Surrogate-model predictions (not first-principles results)

crystal, space group, case, theory, remark, ionization energy [eV]
Ga2Ca12Ge3Te18, I4, "(110) facet, from the bulk band edges", ML-HSE, -, 5.03
Mn2H8Cl2ZnN4, C2/c, "(11-1) facet, from the bulk band edges", ML-r2SCAN+rVV10, -, 5.29
C32H28Co3N6O10, P-1, "(001) surface, from the bulk band edges", ML-r2SCAN+rVV10, -, 4.55
Rb4As2S5, Cm, "(010) facet, from the bulk band edges", ML-HSE, -, 4.52
potassium sodium gallium antimonide (K6Na3GaSb4), P6_3/mmc, "(21-30) facet, from the bulk band edges", ML-HSE, -, 2.77
ordered Hf0.6Zr0.4Mg2O4, P-1, "(112) facet, from the bulk band edges", ML-HSE, -, 7.26
CdCa2Ge2OS6, P-42_1m, "(100) facet, from the bulk band edges", ML-HSE, -, 7.37
cadmium cobalt oxide (Cd2Co3O8), P-1, "(001) facet, from the bulk band edges", ML-r2SCAN+U, -, 5.69
lithium nickel manganese oxide (Li2Ni5MnO8), Cmcm, "(010) facet, from the bulk band edges", ML-HSE, -, 5.76
chalcopyrite SnBeP2, -, "(101) facet, from the bulk band edges", ML-HSE, -, 5.20
HfSnTe4, Cmc21, "(130) surface, from the bulk band edges", ML-r2SCAN+rVV10, -, 4.78
CdTi4As6O24, P2_1/c, "(10-2) facet, from the bulk band edges", ML-r²SCAN, -, 8.66
C12H15N7O2, P21/m, "(10-2) surface, from the bulk band edges", ML-r2SCAN+rVV10, -, 5.62
C36H34O2, P-1, "(001) surface, from the bulk band edges", ML-HSE, -, 5.23
praseodymium chromium nitride (PrCrN3), C2/c, "(110) facet, from the bulk band edges", ML-r²SCAN, 4f levels left out, 5.10
SrSeF6, R-3m, "(02-21) facet, from the bulk band edges", ML-r²SCAN, -, 7.17